Values estimated by a neural network for materials that may not exist (not calculations):

ML-r2SCAN with HSE06 band edges predicts that Rh2Ge deposited on SiGe (001) (remark: this method failed a lab check) has a ΦBn of 0.8 eV. ML-r2SCAN with hybrid band edges gives the Mg0.7B0.3O1.15/InSb interface (remark: a learned potential made the glass; this method failed a lab check) a ΔEc (insulator relative to the semiconductor) of 3.7 eV. ML-r2SCAN+D3 gives amorphous Se43Sb24Ge23Si10 (remark: a learned potential made the glass) an estimated band gap Eg excluding band-tail states of 1.3 eV. ML-r2SCAN meta-GGA gives Pd3Cu2Ga intermetallic (Cmmm, no. 65) an estimated bandgap energy of 0.0 eV. ML-HSE06 + spin-orbit coupling predicts that the In0.3125Ga0.6875As0.9375P0.0625–In0.125Al0.8125Ga0.0625P heterointerface, coherently strained to (001)-oriented GaAs (remark: this method failed a lab check) has a conduction-band edge of the second layer above that of the first layer of 0.1 eV. an ML model of the study of a defect (r2SCAN, against HSE06's band edges) predicts that a substitutional oxygen impurity at the phosphorus site (O(P)) in ZnGaPS (R3m, no. 160) (remark: further charges may be stable) has a formation energy of the defect with the Fermi level at mid-gap, under growth conditions that favour it of 2.0 eV. ML-r2SCAN with HSE06's shift gives amorphous Te93Co4Se3 (remark: a learned potential made the glass; this method failed a lab check) an estimated Tauc bandgap Eg of 0.5 eV. ML-r2SCAN meta-GGA gives PtSi3 on amorphous HfO2 with 4.5 O/nm² between them (remark: a learned potential made the glass) an unrelaxed Wad of 3.2 J m⁻². ML-r2SCAN+U gives AgCoIrO6 (P-1) an ωp of 0.9 eV. ML-HSE06 hybrid DFT predicts that RaSm4Ga2C2O14 (P-1, no. 2) has an ion-clamped dielectric constant of 3.5. ML-r2SCAN meta-GGA gives the SiO2–BaTi interface (remark: a learned potential made the glass; this method failed a lab check) an EWF of 2.8 eV. ML-r2SCAN+rVV10 with HSE06 band edges predicts that Im-3m W(111) on Fm-3m Be2C(111) (remark: this method failed a lab check) has a ΦBn of 1.1 eV. ML-r2SCAN+rVV10 with HSE06 band edges predicts that a missing silicon atom (v(Si)) in ordered MgSn0.5Si0.5P2 (I-4, no. 82) (at the defect's most favorable μ limit) (remark: further charges may be stable) has a formation energy with the Fermi level at midgap of 1.9 eV. ML-r2SCAN+rVV10 predicts that manganese chromium selenide (MnCr4Se8) (R-3m, no. 166) has a bulk modulus B0 of 50 GPa. ML-r2SCAN+rVV10 predicts that amorphous Si60W40 oxide (remark: a learned potential made the glass) has a formation energy of -2.6 eV atom⁻¹. ML-r2SCAN+rVV10 gives Zr3B2P8O24F10 (P-1, no. 2) a heat of formation of -2.9 eV atom⁻¹.